According to ML-r²SCAN+rVV10, monolayer BiOCl on TiSe2 has an unrelaxed work of separation W_sep of 0.22 J m⁻².
At the ML-r²SCAN+rVV10 level, single-layer MoSSe (Se side down) contacted by ZrSiS shows an unrelaxed work of separation W_sep of 0.30 J m⁻².
According to ML-r²SCAN+rVV10, single-layer phosphorene contacted by Sb(01-12) has an unrelaxed work of separation W_sep of 0.40 J m⁻².
According to ML-r²SCAN+rVV10, single-layer PdSe2 contacted by Re(0001) has an unrelaxed work of separation W_sep of 4.02 J m⁻².
At the ML-r²SCAN+rVV10 level, single-layer WSe2 contacted by VN(100) shows an unrelaxed work of separation W_sep of 0.53 J m⁻².
According to ML-r²SCAN+rVV10, monolayer antimonene on NiSi2(111) has an unrelaxed work of separation W_sep of 0.79 J m⁻².
At the ML-r²SCAN+rVV10 level, single-layer GeS contacted by ZrC(100) shows an unrelaxed work of separation W_sep of 1.03 J m⁻².
At the ML-r²SCAN+rVV10 level, single-layer Bi2Se3 contacted by Mo(110) shows an unrelaxed work of separation W_sep of 4.78 J m⁻².
According to ML-r²SCAN+rVV10, monolayer Sb2Te3 on As(01-12) has an unrelaxed work of separation W_sep of 0.35 J m⁻².
At the ML-r²SCAN+rVV10 level, single-layer HfS2 contacted by Au(111) shows an unrelaxed work of separation W_sep of 0.53 J m⁻².
At the ML-r²SCAN+rVV10 level, monolayer GaTe on ZrC(100) shows an unrelaxed work of separation W_sep of 0.44 J m⁻².
At the ML-r²SCAN+rVV10 level, monolayer α-In2Se3 (octahedral In down) on Sb(0001) shows an unrelaxed work of separation W_sep of 0.29 J m⁻².